Surrogate-model predictions

[ML-estimated HSE06] wurtzite GaN, nearest-neighbour pair of the As_Ga substitutional defect and a single Ga vacancy (remark: shallow levels aren't counted): ε(+1/0) − E_V = 1.11 eV
[ML-predicted HSE06] monoclinic ZrO2 in P21/c, aluminum at a zirconium site paired with indium replacing a zirconium atom (remark: shallow levels aren't counted): position of the +1/0 level above the VBM = 0.47 eV
[ML-HSE06] monoclinic HfO2, complex of one Lu atom in place of a host Hf atom and Na substituting for Hf at nearest-neighbour separation (remark: shallow levels aren't counted): -1/-2 level, VBM-referenced = 1.21 eV
[ML-predicted HSE06] HfZrO4 in Pc, nearest-neighbour configuration of Fe on the Zr sublattice and Si on the Hf sublattice, an ordered alloy (remark: shallow levels aren't counted): transition level above valence band (+2/+1) = 0.73 eV
[ML-estimated HSE06] diamond cubic Si in Fd-3m, complex of Ag replacing a Si atom and Ag replacing a Si atom (remark: shallow levels aren't counted): transition level for 0/-1 relative to the VBM = 0.68 eV
[ML-predicted HSE06] corundum (Al2O3), Ge on Al's site next to interstitial C (remark: shallow levels aren't counted): ε(+3/+2) above the valence band maximum = 1.98 eV
[estimated HSE06] 4H-SiC in P63mc, Te_Si-O_i pair (remark: shallow levels aren't counted): thermodynamic charge transition level (+2/0) from the valence band = 1.44 eV
[ML-predicted HSE06] wurtzite AlN, Mg on the Al sublattice paired with one Sn atom in place of a host Al atom at nearest-neighbour distance (remark: shallow levels aren't counted): ε(0/-2) above the valence band maximum = 4.96 eV
[surrogate HSE06] diamond (C), Te on the C site beside a Si_C substitution (remark: shallow levels aren't counted): +2/+1 ionization level above the VBM = 2.78 eV
[ML-predicted HSE06] alpha-quartz SiO2 in P3221, Si at a site normally held by O directly beside the Al-on-Si substitution (remark: shallow levels aren't counted): transition level for -1/-2 relative to the VBM = 6.12 eV